Machine-learning estimates, not calculations

ML-predicted r2SCAN+rVV10 run on cubic Nb3Pt(100)/CrSi2-type TaGe2(10-11) interface finished: work of separation W_sep = 4.05 J/m²
ML-predicted r2SCAN+rVV10 run on R-3m NiBr2(0001) on P-1 Te3SeO8(001) finished: work of separation W_sep = 0.17 J/m²
ML-predicted r2SCAN+rVV10 run on RuAl(110)/Sc-terminated ScB2(0001) stack (remark: this method has passed no lab check, and failed one on pairs that react) finished: work of separation W_sep = 3.94 J/m²
ML-predicted r2SCAN+rVV10 run on orthorhombic perovskite SrRuO3(100)/cubic TaC(100) interface finished: work of separation W_sep = 2.07 J/m²
ML-predicted r2SCAN+rVV10 run on hexagonal Tm(10-10)/trigonal MgAl2C2(0001) interface (remark: this method failed a lab check: work of separation) finished: work of separation W_sep = 2.04 J/m²
ML-predicted r2SCAN+rVV10 run on cubic Ca(111)/face-centered cubic Pd(110) interface finished: work of separation W_sep = 3.75 J/m²
ML-predicted r2SCAN+rVV10 run on P42/mnm TaO2(100) on Pm-3m TiIr3(111) finished: work of separation W_sep = 3.06 J/m²
ML-predicted r2SCAN+rVV10 run on P21/m Pt6Si5(001) on I-42d AgAlSe2(103) (remark: this method failed a lab check: work of separation) finished: work of separation W_sep = 1.38 J/m²
ML-predicted r2SCAN+rVV10 run on cubic TiC(100)/face-centered cubic Pd(100) interface finished: work of separation W_sep = 3.11 J/m²
ML-predicted r2SCAN+rVV10 run on cubic TiRu(110)/hexagonal SrAgP(10-10) interface (remark: this method failed a lab check: work of separation) finished: work of separation W_sep = 1.81 J/m²
ML-predicted r2SCAN+rVV10 run on P42/mnm MoO2(100) on Pnma Sr2Ge(001) (remark: this method failed a lab check: work of separation) finished: work of separation W_sep = 1.52 J/m²
ML-predicted r2SCAN+rVV10 run on Cr(110)/ZrSi(111) stack (remark: this method has passed no lab check, and failed one on pairs that react) finished: work of separation W_sep = 3.43 J/m²
ML-predicted r2SCAN+rVV10 run on face-centered cubic Ag(111)/orthorhombic CdP2(110) interface (remark: this method failed a lab check: work of separation) finished: work of separation W_sep = 1.1 J/m²
ML-predicted r2SCAN+rVV10 run on hexagonal Sc5Ge3(0001)/cubic K2PdCl6(111) interface (remark: this method failed a lab check: work of separation) finished: work of separation W_sep = 2.85 J/m²
ML-predicted r2SCAN+rVV10 run on tetragonal LuPO4(100)/trigonal Te(10-10) interface finished: work of separation W_sep = 0.33 J/m²
ML-predicted r2SCAN+rVV10 run on hcp Er(0001)/orthorhombic RuB2(001) interface finished: work of separation W_sep = 4.04 J/m²